Estimates, from a fitted model

ML-estimated formation enthalpy [eV per atom]
O$_9$Zr$_5$ = -3.79
Cs$_2$ZrGePdF$_{12}$ = -2.97
CsTeO$_3$ = -1.48
AgSe = -0.10
Ge$_4$Bi$_2$S$_7$ = -0.41
MoBr5 = -0.57
Sr$_2$TeO = -2.50
S$_{0.54}$Se$_{0.46}$ = -0.01
GdSi5 [P6/mmm] = -0.22
Cd$_3$ZrSe$_2$Cl$_6$ = -1.42
PbMg = -0.18
Cr$_4$LaH$_2$ClO$_8$ = -2.31
CsSb$_2$ = -0.42
BiH$_3$ = 0.28
CsBrF2 = -1.86
O5Zr3 = -3.52
SnPt$_2$Ti = -0.77
TiSiS2 = -1.16
LiRe7O25 = -1.63
AgTl$_3$S$_2$ = -0.30
ZnTi [P4/nmm, #129] = -0.22
GdSiNi = -0.81
HfP2O7 = -2.98
InGeAuSeS = -0.36